| Crystal | Symmetry | Case | Method | Result |
|---|---|---|---|---|
| NiMg3 | I4/mmm | (112) surface | ML-r2SCAN | carbon adsorption energy calculated with the r²SCAN functional 2.5 eV |
| C2PTi3 | Immm | (010) surface plane | ML-RPBE | E_ads of CO (RPBE) -0.8 eV |
| Ca2GaZn | P63/mmc | (0001) surface plane | ML-RPBE | DFT (RPBE) adsorption energy for H* -0.5 eV |
| AgPt3Si4 | Pm | (011) surface | ML-RPBE | DFT (RPBE) adsorption energy for O* -0.5 eV |
| Ba6IrNd | C2/m | (010) surface | an ML model of the study of adsorption in HSE06 (starting from r2SCAN's structures) | ΔE_ads(OH) at the HSE06 level -2.1 eV |
| Cu2MgSe4Si | Pmn21 | (010) surface plane | an ML model of the study of adsorption in HSE06 (starting from r2SCAN+rVV10's structures) | HSE06 adsorption energy of H 1.5 eV |
| Co5CuS8 | F-43m | (110) surface plane | ML-RPBE | E_ads of CO (RPBE) -1.2 eV |
| Pa3S8Ti3 | Pm | (10-1) surface plane | an ML model of the study of adsorption in HSE06 (starting from r2SCAN+rVV10's structures) | ΔE_ads(H2O) at the HSE06 level -0.9 eV |
| Ag5Hg2NiPd8 | C2/m | (001) surface plane | ML-RPBE | E_ads of OH (RPBE) 0.9 eV |
| Pd3Rh2 | R-3m | (0001) surface plane | ML-r2SCAN | hydrogen adsorption energy calculated with the r²SCAN functional -0.5 eV |
| Ag2C9Mg4Mo6Ta6 | C2/m | (001) surface plane | an ML model of the study of adsorption in HSE06+D4 (starting from r2SCAN's structures) | sulfur adsorption energy E_ads at the HSE06-D4 level -1.3 eV |
| B6OsReRu | Pmn21 | (010) surface plane | ML-BEEF-vdW, on RPBE's structures | adsorption energy ΔE_O calculated with the BEEF-vdW functional -0.5 eV |